Rough figures, taken from calculations and perturbed at random

An interstitial F atom and Al substituting for Ga side by side in crystalline InGaZnO4, with Ga and Zn ordered in rows was studied in approximate HSE06 (remark: Al_Ga–F_i(+1) can rearrange into a lower defect; Al_Ga–F_i can rearrange into a lower defect), where its position of the +2/+1 level above the VBM equals -0.02 eV.
Within approximate HSE06, a nearest-neighbor pair of Sc in place of one Si atom and a Mg_Si substitution in 4H-SiC is found to have a -1/-2 thermodynamic level (from VBM) of 1.16 eV.
The Si_B-V_B complex in h-BN was studied in approximate HSE06, where its -1/-2 thermodynamic level (from VBM) equals 3.58 eV.
C occupying one O site adjacent to the H_i defect in monoclinic HfO2 was studied in approximate HSE06, where its +3/+1 ionization level above the VBM equals 2.3 eV.
Within approximate HSE06, the nearest-neighbour configuration of a single Mn atom replacing Ga and interstitial Ga in wurtzite GaN (space group P63mc) (remark: Mn_Ga–Ga_i(+2) has rearranged away from the named sites; Mn_Ga–Ga_i(+1) has rearranged away from the named sites) is found to have a +2/+1 level, VBM-referenced of 2.67 eV.
Within approximate HSE06, a complex of substitutional Sc on the Zr sublattice and a Ti_Zr substitution in m-ZrO2 is found to have a ε(0/-1) − E_V of 0.58 eV.